Machine-learning estimates, not calculations

{"formula": "rutile germanium(IV) oxide", "sg": "P42/mnm", "case": "vacancy-W pair (v_O–W_Ge)", "xc": "ML-predicted HSE06", "binding energy of the complex for (W_Ge–v_O) (q = 0) from W_Ge (q = 0) + v_O (q = 0) (positive = bound) [eV]": 1.23}
{"formula": "ZrO2", "sg": "P21/c", "case": "Ni migration by the interstitial mechanism, monoclinic, charge +1", "xc": "ML-r2SCAN", "migration barrier [eV]": 2.53}